Q: What does ML-r²SCAN+U give for CaAl2O4 (Cmcm)?
A: The elastic stiffness C66 is 124 GPa.

Q: What does ML-DFT-r2SCAN give for NiSnTa4 (No. 123)?
A: The elastic stiffness C66 is 87 GPa.

Q: What does ML-DFT-r2SCAN give for Al8Mo4Y (No. 139)?
A: The elastic stiffness C66 is 89 GPa.

Task: estimate the ML-DFT-r2SCAN result for ScMo4Si (Cmmm).
Answer: elastic stiffness C66 89 GPa

Task: estimate the ML-DFT-r2SCAN result for AlLaPt2Si (No. 129).
Answer: elastic stiffness C66 15 GPa

Task: estimate the ML-DFT-r2SCAN result for Al3Ga6Ge2SiSr6 (No. 111).
Answer: elastic stiffness C66 35 GPa

Q: What does ML-DFT-r2SCAN give for Sc2Ru5GaSn2 (P4/mbm)?
A: The elastic stiffness C66 is 86 GPa.

Task: estimate the ML-DFT-r2SCAN result for Ca2Cu5Y3 (No. 36).
Answer: elastic stiffness C66 19 GPa

Task: estimate the ML-DFT-r2SCAN result for Au5Hf2 (No. 12).
Answer: elastic stiffness C66 64 GPa

Q: What does ML-DFT-r2SCAN give for Ag28Pd2TaZr3 (No. 1)?
A: The elastic stiffness C66 is 37 GPa.

Task: estimate the ML-DFT-r2SCAN result for Cs2As2H2W2O13 (Pnc2).
Answer: elastic stiffness C66 22 GPa

Task: estimate the ML-DFT-r2SCAN result for SiPt6Ge (P4/mmm).
Answer: elastic stiffness C66 82 GPa